Estimates for ideal, clean interfaces

hexagonal samarium(0001) on trigonal dititanium oxide (01-11) / ML-r²SCAN+rVV10 / work of separation: 2.45 J m⁻²
tetragonal Ti3Ge(101) on orthorhombic disilicon dinitride oxide (100) / ML-r²SCAN+rVV10 (remark: this method failed a lab check: work of separation) / work of separation: 3.8 J m⁻²
trigonal ThCu2P2(0001) on rhombohedral bismuth telluride (0001) / ML-r²SCAN+rVV10 / work of separation: 0.57 J m⁻²
cubic ScPt3(111) on cubic zirconia(111) / ML-r²SCAN+rVV10 (remark: this method failed a lab check: work of separation) / work of separation: 1.46 J m⁻²
cubic V3Sn(100) on trigonal strontium metaantimonate (10-12) / ML-r²SCAN+rVV10 (remark: this method failed a lab check: work of separation) / work of separation: 3.17 J m⁻²
I4/mmm OsAl2(101) on Fm-3m K2O(110) / ML-r²SCAN+rVV10 / work of separation: 2.12 J m⁻²
fcc silver(110) on cubic lead telluride (111) / ML-r²SCAN+rVV10 (remark: this method failed a lab check: work of separation) / work of separation: 0.89 J m⁻²
AuCu3-type TmIn3(100) on orthorhombic iridium monosilicide (011) / ML-r²SCAN+rVV10 / work of separation: 2.59 J m⁻²
tetragonal TiAlN2(110) [rock salt (100)] on monoclinic gallium telluride (20-1) / ML-r²SCAN+rVV10 (remark: this method failed a lab check: work of separation) / work of separation: 0.41 J m⁻²
Sn(100) on HfO2(111) (baddeleyite structure) / ML-r²SCAN+rVV10 (remark: this method failed a lab check: a work of adhesion's change between two substrates) / work of separation: 0.48 J m⁻²
orthorhombic Pd2B(010) on trigonal tin disulfide (0001) / ML-r²SCAN+rVV10 (remark: this method failed a lab check: work of separation) / work of separation: 1.06 J m⁻²
cobalt aluminide (110)/molybdenum disilicide-type tungsten disilicide (001) interface / ML-r²SCAN+rVV10 (remark: this method has passed no lab check, and failed one on pairs that react) / work of separation: 3.8 J m⁻²
cubic LaRh2(110) on cubic rubidium sulfide (110) / ML-r²SCAN+rVV10 (remark: this method failed a lab check: work of separation) / work of separation: 1.09 J m⁻²
cubic rubidium telluride (111) on orthorhombic InGaN2(100) [wurtzite (11-20)] / ML-r²SCAN+rVV10 / work of separation: 0.5 J m⁻²
orthorhombic titanium digermanide (111) on tetragonal potassium tetrachloroplatinate (111) / ML-r²SCAN+rVV10 (remark: this method failed a lab check: work of separation) / work of separation: 0.39 J m⁻²
cubic silicon(110) on cubic Li2AgSb(110) / ML-r²SCAN+rVV10 / work of separation: 1.51 J m⁻²
cubic trivanadium silicide (100) on C15 NdPt2(111) / ML-r²SCAN+rVV10 / work of separation: 3.72 J m⁻²
orthorhombic nickel monosilicide (001) on orthorhombic Pt2Ge3(201) / ML-r²SCAN+rVV10 / work of separation: 2.41 J m⁻²
P-3m1 SrMg2As2(0001) on P63mc PbI2(0001) [4H polytype] / ML-r²SCAN+rVV10 / work of separation: 0.28 J m⁻²
hexagonal zinc(0001) on A15 Nb3Te(111) / ML-r²SCAN+rVV10 / work of separation: 3.1 J m⁻²
tetragonal molybdenum disilicide (110) on rhombohedral indium monoselenide (0001) / ML-r²SCAN+rVV10 (remark: this method failed a lab check: work of separation) / work of separation: 0.63 J m⁻²
R-3c Cr2O3(01-12) on 4H SiC(11-20) / ML-r²SCAN+rVV10 / work of separation: 3.6 J m⁻²
orthorhombic dicobalt silicide (001) on tetragonal TiGa3(001) / ML-r²SCAN+rVV10 / work of separation: 3.75 J m⁻²
cubic potassium chloride (110) on orthorhombic AgCu2PS4(010) / ML-r²SCAN+rVV10 / work of separation: 0.31 J m⁻²